Calculated results with some random noise added

Compound	Space group	System	Method	Remark	Result
θ-Al2O3	-	Hf on Al's site next to Si on Al's site	approximate HSE06	-	binding energy with the Fermi level at mid-gap -0.49 eV
4H-SiC	-	complex of substitutional F on the C sublattice and Ga on the Si site	approximate HSE06	-	binding energy (positive if they attract) (between neutral defects) 3.8 eV
zinc-blende BAs	-	vacancy of As next to a vacancy of B	approximate HSE06	v_As–v_B(-2) can rearrange into a lower defect; v_As–v_B can rearrange into a lower defect; v_As(-1) can rearrange into a lower defect	fixed-charge binding energy for v_As(-1) + v_B(-1) → v_As–v_B(-2) 3.16 eV
anatase TiO2	-	substitutional Y on the Ti sublattice beside Mg on the Ti site	approximate HSE06	-	binding energy of the -3 complex -0.07 eV
silicon	-	Pt on the Si sublattice directly beside interstitial F	approximate HSE06	-	charge-conserving binding energy for Pt_Si(0) + F_i(+1) → Pt_Si–F_i(+1) 0.69 eV
wurtzite AlN	P63mc	complex of Ge replacing an Al atom and a Zn_Al substitution	approximate HSE06	-	neutral-state association energy 4.8 eV
monoclinic ZrO2	-	Ca_Zr substitutional defect next to one Cl atom in place of a host O atom	approximate HSE06	the host may rearrange around Ca_Zr–Cl_O(+2); a lower state of Ca_Zr–Cl_O(+2) may be missing; the host may rearrange around Ca_Zr(0)	complex binding energy for total charge +2 1.1 eV
wurtzite BeO	-	nearest-neighbor pair of an O vacancy and B replacing a Be atom	approximate HSE06	B_Be–v_O(-3) can rearrange into a lower defect; B_Be–v_O can rearrange into a lower defect	charge-conserving binding energy for B_Be(-3) + v_O(0) → B_Be–v_O(-3) 2.3 eV